At the ML-HSE06 on a learned potential's paths level, La migration by the vacancy mechanism in LaBiS3 (P21/c) (charge: 2, path: the easiest) shows a migration barrier of 1.52 eV.
At the ML-r2SCAN on a learned potential's paths level, Ir_{i} migration in rhombohedral Ca2IrZn (R3m, #160) (path: the easiest) shows a migration barrier of 0.79 eV.
According to ML-r2SCAN+rVV10 on a learned potential's paths, Se_{i} migration in rhombohedral AuSe4Sn2 (R-3m, #166) (path: the easiest) has a migration barrier of 0.47 eV.
At the ML-r2SCAN on a learned potential's paths level, Sn migration by the vacancy mechanism in Sn (Fd-3m) (path: the easiest) shows a migration barrier of 0.24 eV.
At the ML-HSE06 on a learned potential's paths level, S_{i} migration in orthorhombic H4O5S (P212121, #19) (ion charge: 1, path: the easiest) shows a migration barrier of 0.68 eV.
According to ML-HSE06 on a learned potential's paths, Hg_{i} migration in tetragonal ordered Hg0.2Cd0.8Te (I-4, #82) (ion charge: 1, path: the easiest) has a migration barrier of 0.57 eV.
At the ML-r2SCAN on a learned potential's paths level, Zr migration by the vacancy mechanism in NiZrO3 (R-3) (charge: 2, path: the easiest) shows a migration barrier of 2.56 eV.
At the ML-r2SCAN on a learned potential's paths level, Mn_{i} migration in orthorhombic AsMn3S4 (Pmn21, #31) (ion charge: 1, path: the easiest) shows a migration barrier of 0.76 eV.
At the ML-r2SCAN on a learned potential's paths level, Si vacancy diffusion in monoclinic CaO6Si2Zn (C2/c, #15) (ion charge: -1, path: the easiest) shows a migration barrier of 1.68 eV.
At the ML-r2SCAN on a learned potential's paths level, Pd migration by the vacancy mechanism in Mo4Al3Pd2 (C2/m) (path: the easiest) shows a migration barrier of 1.67 eV.
According to ML-r2SCAN+rVV10 on a learned potential's paths, Sr migration by the vacancy mechanism in Sr5As8 (C2/m) (charge: 2, path: the easiest) has a migration barrier of 1.24 eV.
At the ML-r2SCAN on a learned potential's paths level, Cd vacancy diffusion in monoclinic CdSO4·H2O (P21/c, #14) (ion charge: 2, path: the easiest) shows a migration barrier of 1.40 eV.
According to ML-r2SCAN+rVV10 on a learned potential's paths, Sr vacancy diffusion in monoclinic Bi2O4Sr (C2/m, #12) (ion charge: 2, path: the easiest) has a migration barrier of 0.82 eV.
According to ML-r2SCAN+U on a learned potential's paths, Sr migration by the vacancy mechanism in Sr3LaMn2Te2O12 (P1) (charge: 2, path: the easiest) has a migration barrier of 2.45 eV.
At the ML-r2SCAN on a learned potential's paths level, Be vacancy diffusion in monoclinic AsBe2Ge2P3 (C2, #5) (ion charge: 2, path: the easiest) shows a migration barrier of 2.14 eV.
According to ML-r2SCAN on a learned potential's paths, Ba vacancy diffusion in orthorhombic BaO6Pa2 (C2221, #20) (ion charge: 2, path: the easiest) has a migration barrier of 1.79 eV.